Output of a DFT surrogate for possibly hypothetical materials (not simulated directly):

ML-r2SCAN meta-GGA gives amorphous 50.4La2O3-49.6ZrO2 (mol%) (remark: a learned potential made the glass) an ε_s of 25.6. ML-r2SCAN+rVV10 gives a (0 0 1)-oriented surface of VSb2S in P4/mmm, #123 a γ_surf of 0.36 J m⁻². ML-r2SCAN meta-GGA gives Al56Fe28B13Si3 glass (remark: a learned potential made the glass) an energy of formation of 0.00 eV/atom. ML-r2SCAN+rVV10 predicts that strontium arsenide (Sr3As2) in R-3, #148 has a bulk modulus of 34.0 GPa. ML-r2SCAN on a learned potential's paths gives migration of the oxygen interstitial in calcium oxide (CaO) in Fm-3m, #225 (path: the easiest) an E_m of 0.69 eV. an ML model of a dielectric-dependent hybrid + spin-orbit coupling gives the PbTiO3/CaTiO3 heterojunction grown on NdScO3(001) (remark: this method failed a lab check) a conduction band offset ΔE_c (positive if lower in PbTiO3) of 0.29 eV. ML-HSE06 hybrid DFT predicts that SrPdAu2 in R-3m has a predicted bandgap of 0.00 eV. ML-r2SCAN meta-GGA predicts that a (10-17)-oriented surface of Re2Pd3 in R-3m, #166 has a work function φ of 4.94 eV. ML-r2SCAN meta-GGA gives Cu4WO7 in F-43m, #216 a m_h* of 6.3 m_e. ML-r2SCAN+rVV10 predicts that Co(0001) on CoSi(001) (FeSi structure) (remark: this method failed a lab check) has an interfacial work of separation of 3.87 J m⁻². ML-r2SCAN meta-GGA gives a (0 1 3)-oriented surface of YAg2Al5 in Immm, #71 a work function φ of 4.16 eV. ML-r2SCAN with HSE06 band edges predicts that WSi2 on ZnO(10-10) (remark: this method failed a lab check) has a Schottky barrier height for electrons of -0.14 eV. an ML model of the study of adsorption in HSE06+D4 (starting from r2SCAN's structures) gives a (0 1 0)-oriented surface of Y4TcSe3 in Cmmm, #65 an adsorption energy ΔE_H calculated with HSE06+D4 of -0.97 eV. ML-r2SCAN+rVV10 predicts that a (0 0 1)-oriented surface of Eu4SnGeTe8Pb2 in P4/mmm, #123 has a γ_surf of 0.40 J m⁻². ML-HSE06 hybrid DFT gives a lithium-for-strontium substitution in strontium selenide (SrSe) in Fm-3m, #225 (remark: further charges may be stable) a transition level ε(+/0) measured from the VBM of 0.10 eV. ML-r2SCAN meta-GGA gives a (0 1 1)-oriented surface of TiGeO4 in P2/c, #13 an ionization potential of 7.92 eV. ML-r2SCAN meta-GGA predicts that Ca3Si2As10Rh10 in F-43m has a plasma frequency of 2.34 eV. ML-r2SCAN with HSE06 band edges predicts that interstitial antimony in TlSbSeS in C2/c, #15 (remark: further charges may be stable) has a transition level ε(+/0) measured from the VBM of 0.79 eV. ML-r2SCAN meta-GGA predicts that the interface between crystalline Nb3HfN4 and a-ZrO2, with 4.5 interfacial O atoms per nm² (remark: a learned potential made the glass) has a work of separation W_sep without relaxation of 4.82 J m⁻². ML-r2SCAN with HSE06 band edges gives LaRu2 on ZnO(10-10) (remark: this method failed a lab check) a Schottky barrier height for electrons of -0.28 eV. ML-r2SCAN meta-GGA predicts that amorphous 83.9SnO2-3.6In2O3-7.3SiO2-5.2WO3 (mol%) (remark: a learned potential made the glass) has an ε_s of 14.1. ML-HSE06 hybrid DFT gives SnP2S6 in R3, #146 an ion-clamped dielectric constant of 5.93. ML-r2SCAN meta-GGA predicts that Y4RuIn in F-43m, #216 has a room-temperature resistivity of 218 micro-ohm cm. ML-r2SCAN meta-GGA gives a (10-14)-oriented surface of barium magnesium carbonate (BaMg(CO3)2) in R-3, #148 (from the bulk band edges) an ionization potential of 6.35 eV.